Approximate values from a learned model for real and hypothetical materials (not first-principles results).

ML-DFT-r2SCAN run on Au₂HfZn (P4/mmm) finished: Drude plasma energy ħΩ_p = 6.5 eV
ML-DFT-r2SCAN run on AsCu₂Hf (P6₃/mmc) finished: Drude plasma energy ħΩ_p = 3.6 eV
ML-DFT-r2SCAN run on Cr₈HfTa₃ (P3m1) finished: Drude plasma energy ħΩ_p = 3.0 eV
ML-DFT-r2SCAN run on AgAu₂Zr (Pmmn) finished: Drude plasma energy ħΩ_p = 4.5 eV
ML-DFT-r2SCAN run on CdF₆K₂Na (Fm-3m) finished: Drude plasma energy ħΩ_p = 1.1 eV
ML-DFT-r2SCAN run on Pt₂Si₃V₃ (I4/mmm) finished: Drude plasma energy ħΩ_p = 2.3 eV
ML-DFT-r2SCAN run on Ge₂Np₂Se₇U₂ (I4/mmm) finished: Drude plasma energy ħΩ_p = 2.1 eV
ML-r²SCAN+rVV10 run on Bi₂IrO₇ (Pc) finished: Drude plasma energy ħΩ_p = 1.1 eV
ML-DFT-r2SCAN run on BaCu3As2 (C2/m) finished: intraband plasma energy at the r2SCAN level = 3.0 eV
ML-DFT-r2SCAN run on SrLaAl (Cmcm) finished: Drude plasma energy ħΩ_p = 2.2 eV
ML-DFT-r2SCAN run on Sr3La5Sb3Pd6Pt4 (P4/nmm) finished: Drude plasma energy ħΩ_p = 2.4 eV
ML-DFT-r2SCAN run on MgPdAl2 (Cmcm) finished: Drude plasma energy ħΩ_p = 6.1 eV
ML-DFT-r2SCAN run on Al₄Pt₄Y₃Zr₂ (P2/m) finished: Drude plasma energy ħΩ_p = 3.0 eV
ML-DFT-r2SCAN run on Ti3Os2 (P4/m) finished: Drude plasma energy ħΩ_p = 3.4 eV
ML-DFT-r2SCAN run on Mg8Pd2Si (Immm) finished: Drude plasma energy ħΩ_p = 4.9 eV
ML-DFT-r2SCAN run on ScMg2Sb4 (Cmmm) finished: Drude plasma energy ħΩ_p = 4.6 eV
ML-r²SCAN+rVV10 run on Cl₅IIrRb₂ (P-1) finished: Drude plasma energy ħΩ_p = 1.0 eV
ML-DFT-r2SCAN run on Sc8PSe4S3 (R-3m) finished: Drude plasma energy ħΩ_p = 3.3 eV
ML-DFT-r2SCAN run on IrNi₂ (Pnma) finished: Drude plasma energy ħΩ_p = 4.1 eV
ML-DFT-r2SCAN run on CaMg₃Ni₈ (Cm) finished: Drude plasma energy ħΩ_p = 3.4 eV
ML-DFT-r2SCAN run on Al₃CaIr₄ (R-3m) finished: Drude plasma energy ħΩ_p = 5.1 eV
ML-DFT-r2SCAN run on Lu₃MgO (R3m) finished: Drude plasma energy ħΩ_p = 2.7 eV
ML-DFT-r2SCAN run on Sr2IrS3Ge4 (R3m) finished: Drude plasma energy ħΩ_p = 2.9 eV
ML-DFT-r2SCAN run on Ga₇La₂Ni (I4₁md) finished: Drude plasma energy ħΩ_p = 3.3 eV
ML-DFT-r2SCAN run on Au₆InSn (Pm) finished: Drude plasma energy ħΩ_p = 6.5 eV
ML-DFT-r2SCAN run on Au₅SiTl (P4/mmm) finished: Drude plasma energy ħΩ_p = 6.7 eV
ML-DFT-r2SCAN run on BaCoGe₂Pd (I-4m2) finished: Drude plasma energy ħΩ_p = 2.9 eV
ML-r²SCAN, from the Fermi surface run on B₃Cr₃Ir (Cmcm) finished: ⟨ħω_p⟩ = 2.0 eV
ML-r²SCAN+rVV10 run on Bi₁₂CaRh₄ (Im-3) finished: Drude plasma energy ħΩ_p = 2.5 eV
ML-DFT-r2SCAN run on Ag₂HfNbPt₄ (Pmmn) finished: Drude plasma energy ħΩ_p = 4.1 eV
ML-DFT-r2SCAN run on Ir₅Y₆Zn (Immm) finished: Drude plasma energy ħΩ_p = 3.9 eV
ML-DFT-r2SCAN run on GdTm7LuZr7Ge8 (Pmmm) finished: Drude plasma energy ħΩ_p = 2.5 eV